Values estimated by a neural network for possibly hypothetical materials (not first-principles results)

According to ML-r2SCAN, RbInSe2 [I-42d] has a hole effective mass mp* of 0.82 m0.